In5As4P [P21], Cr on In's site by ML-r2SCAN+rVV10 with HSE06 band edges (remark: further charges may be stable) -> transition level above valence band (0/-1) 0.65 eV
tetragonal BaMg3TiN4 [I4_1/a], V_N by ML-hybrid DFT (HSE06) (remark: further charges may be stable) -> transition level above valence band (0/-1) 3.06 eV